Source of all values: a machine-learned model estimating the named method's output, not calculations or measurements. Some random noise has been added.

Within ML-estimated r2SCAN, the segregation energy (final minus initial energy as the dopant leaves the semiconductor interior for the best interface site) for a substitutional Mg atom at the Ge(001) face beneath a layer of TiPt3 (relaxed from COD 1539263) (remark: an idealized interface) comes to about -1.3 eV.
[ML-estimated r2SCAN] The segregation energy for one Cl atom in an interstitial position at an interface site in the NbCr2 (relaxed from COD 1524739)/Si(111) stack (remark: an idealized interface) is -2.9 eV.
If you need the segregation energy (minimum dopant energy over interface sites minus its energy within the semiconductor) for interstitial Au at the YNi (relaxed from COD 2106095)/Si(001) interface (remark: an idealized interface), ML-estimated r2SCAN gives -3.02 eV.
The ML-estimated r2SCAN data give the minimum segregation energy (interface minus semiconductor interior, at the most favourable site) for interstitial Na at the Si(110) face beneath a layer of Zr5Ge3 (remark: an idealized interface) as -1.0 eV.
According to ML-estimated r2SCAN, the interface segregation energy (referenced to the dopant inside the semiconductor, negative if the best interface site attracts it) for N on a host lattice site at the interface that Si(001) forms with VIr (remark: an idealized interface) equals about -3.5 eV.
The segregation energy (minimum dopant energy over interface sites minus its energy within the semiconductor) obtained with ML-estimated r2SCAN for W at an interstitial site at the interface that Si(001) forms with Lu5Si3 (remark: an idealized interface) is about -2.8 eV.
With exchange and correlation described by ML-estimated r2SCAN, the segregation energy (energy change on moving the dopant from inside the semiconductor to its most stable interface site) for the N interstitial at the interface between RuO2 (rutile type) and Si(001) (remark: an idealized interface) is about -3.35 eV.
For a system consisting of interstitial Hf located at the Si(001)/ScNiSi boundary (remark: an idealized interface), the ML-estimated r2SCAN segregation energy is -1.85 eV.
Using ML-estimated r2SCAN, we find that the segregation energy (negative when the best interface site is more stable than a site inside the semiconductor) for an interface between LaOs2 and Si(111) containing Mg substituting for Si (remark: an idealized interface) is about -2.7 eV.
For a system consisting of one Be atom in place of a host Si atom at the buried interface of Re2P (relaxed from COD 9009204)-covered Si(001) (remark: an idealized interface), the ML-estimated r2SCAN solute segregation energy (energy with the dopant at its preferred interface site less that with it in the semiconductor) is -2.4 eV.
Applied to the Ir2Si (Co2Si type)/Si(111) interface with one Zr atom in an interstitial position (remark: an idealized interface), ML-estimated r2SCAN gives the interface segregation energy (lowest-energy interface site minus semiconductor bulk site) as about -3.86 eV.
System: the Pt interstitial at the interface of BaGe6 on Si(110) (remark: an idealized interface); functional: ML-estimated r2SCAN; solute segregation energy (energy with the dopant at its preferred interface site less that with it in the semiconductor): -1.78 eV.
For a substitutional As atom at the interface of Si(110) with an overlayer of Er (hcp) (remark: an idealized interface), the segregation energy (energy change on moving the dopant from inside the semiconductor to its most stable interface site) expected from ML-estimated r2SCAN is -0.96 eV.
System: an interstitial Fe atom at the boundary between SiGe(001) and a film of Sc2Sb (relaxed from COD 8100587) (remark: an idealized interface); functional: ML-estimated r2SCAN; segregation energy per atom (most stable interface position minus a position inside the semiconductor): -2.6 eV.
The value we adopt for the ML-estimated r2SCAN bulk-to-interface segregation energy of interstitial Mn in the interfacial region of Li/SiGe(001) (remark: an idealized interface) is -0.24 eV.
In this work, the segregation energy (minimum dopant energy over interface sites minus its energy within the semiconductor) for a substitutional N atom in the interfacial region of TiSi2/Ge(001) (remark: an idealized interface) at the ML-estimated r2SCAN level is about -2.0 eV.
Density functional theory with ML-estimated r2SCAN puts the segregation energy (best interface site versus semiconductor bulk, negative values favour pile-up) for a substitutional Sb atom sitting between the Mg film and the SiGe(110) surface (remark: an idealized interface) at -1.1 eV.
